Surrogate-model predictions for known or invented materials (not calculations).

formula  space group  case  method  result
La₂BaS₄  I4̄2d, no. 122  at 300 K  ML-r2SCAN  frequency below which heat is carried (90%) 109 cm-1
Zn₉Ni₃(AsO₄)₈  P1̄, no. 2  -  ML-r²SCAN+U shifted to the HSE06 gap  Abbe number 39.2